{"formula": "InZr2Rh2", "sg": "Immm", "xc": "ML-r2SCAN meta-GGA", "states at the Fermi level [per eV per atom]": 0.73}
{"formula": "Ta5Pt", "sg": "C2/m", "xc": "ML-r2SCAN meta-GGA", "states at the Fermi level [per eV per atom]": 0.609}